A fitted model's guesses for materials that may not exist (not calculations)

ML-r2SCAN+rVV10 with HSE06 band edges gives a cubic YbIn (100) contact to tetragonal BaO2 (001) (remark: this method failed a lab check) an electron barrier of 0.97 eV.

ML-r2SCAN+rVV10 with HSE06 band edges gives a cubic TiW (110) [bcc (110)] contact to tetragonal ZrO2 (001) (remark: this method failed a lab check) an electron barrier of 1.00 eV.

ML-r2SCAN+rVV10 with HSE06 band edges predicts that a cubic Co2MnSi (110) contact to cubic CdF2 (110) (remark: this method failed a lab check) has an electron barrier of 0.46 eV.

ML-r2SCAN+rVV10 with HSE06 band edges gives a tetragonal NbRu (101) contact to orthorhombic Sc2Se3 (001) (remark: this method failed a lab check) an electron barrier of 0.18 eV.

ML-r2SCAN+rVV10 with HSE06 band edges gives a tetragonal Ta4N5 (100) contact to cubic KF (100) (remark: this method failed a lab check) an electron barrier of 1.28 eV.

ML-r2SCAN+rVV10 with HSE06 band edges gives a cubic Ni (111) contact to trigonal CaZn2P2 (0001) (remark: this method failed a lab check) an electron barrier of 0.70 eV.

ML-r2SCAN+rVV10 with HSE06 band edges predicts that P6/mmm TaB2(0001) on P-3m1 Ba5Nb4O15(0001) (remark: this method failed a lab check) has an electron barrier of 0.73 eV.

ML-r2SCAN+rVV10 with HSE06 band edges predicts that Cmcm LaRh(010) on F-43m BeTe(110) (remark: this method failed a lab check) has an electron barrier of 1.08 eV.